Properties predicted by machine learning for possibly hypothetical materials (not first-principles results).

- 39.5P<sub>2</sub>O<sub>5</sub>-21.8In<sub>2</sub>O<sub>3</sub>-38.7SnO<sub>2</sub> glass (mol%): ML-r2SCAN+rVV10 (remark: a learned potential made the glass) tensile modulus 72 GPa
- Sb<sub>26</sub>In<sub>16</sub>Ge<sub>10</sub>Te<sub>48</sub> glass: ML-r2SCAN+rVV10 (remark: a learned potential made the glass) tensile modulus 26.1 GPa